{"formula": "tetragonal Mo2N(001) on top of tetragonal GeO2(110)", "xc": "ML-r2SCAN+rVV10 with HSE06 band edges", "remark": "this method failed a lab check", "Schottky barrier height for electrons [eV]": 0.36}
{"formula": "B1 LaBi(100) on top of hexagonal Si3N4(10-10)", "xc": "ML-r2SCAN+rVV10 with HSE06 band edges", "remark": "this method failed a lab check", "Schottky barrier height for electrons [eV]": 3.54}
{"formula": "Pm-3m ScPd3(110) on Fm-3m Li3Sb(110)", "xc": "ML-r2SCAN+rVV10 with HSE06 band edges", "remark": "this method failed a lab check", "Schottky barrier height for electrons [eV]": 0.75}
{"formula": "trigonal Sc2C(0001) on top of zircon GdVO4(110)", "xc": "ML-r2SCAN+rVV10 with HSE06 band edges", "remark": "this method failed a lab check; 4f levels left out", "Schottky barrier height for electrons [eV]": 0.45}
{"formula": "cubic ScPt3(100) on top of orthorhombic ZnSb(100)", "xc": "ML-r2SCAN+rVV10 with HSE06 band edges", "remark": "this method failed a lab check", "Schottky barrier height for electrons [eV]": 0.62}
{"formula": "tetragonal Nb21S8(110) on top of β-Li3Sb(100)", "xc": "ML-r2SCAN+rVV10 with HSE06 band edges", "remark": "this method failed a lab check", "Schottky barrier height for electrons [eV]": 0.50}
{"formula": "I4/mcm Ta5Ge3(110) on Pnma YAlO3(001)", "xc": "ML-r2SCAN+rVV10 with HSE06 band edges", "remark": "this method failed a lab check", "Schottky barrier height for electrons [eV]": 3.11}
{"formula": "Pm-3m ScRh3(111) on Fm-3m GeTe(110)", "xc": "ML-r2SCAN+rVV10 with HSE06 band edges", "remark": "this method failed a lab check", "Schottky barrier height for electrons [eV]": 0.31}
{"formula": "orthorhombic PtSi(011) on top of rhombohedral Sb2Te3(0001)", "xc": "ML-r2SCAN+rVV10 with HSE06 band edges", "remark": "this method failed a lab check", "Schottky barrier height for electrons [eV]": -0.21}
{"formula": "CuAu-type NbIr(101) on top of monoclinic MgWO4(010)", "xc": "ML-r2SCAN+rVV10 with HSE06 band edges", "remark": "this method failed a lab check", "Schottky barrier height for electrons [eV]": 0.43}
{"formula": "P63/mmc Ta2GaC(0001) on Pnma MoO3(100)", "xc": "ML-r2SCAN+rVV10 with HSE06 band edges", "remark": "this method failed a lab check", "Schottky barrier height for electrons [eV]": 0.18}
{"formula": "rhombohedral Bi(01-12) on top of tetragonal TbPO4(110)", "xc": "ML-r2SCAN+rVV10 with HSE06 band edges", "remark": "this method failed a lab check; 4f levels left out", "Schottky barrier height for electrons [eV]": 3.29}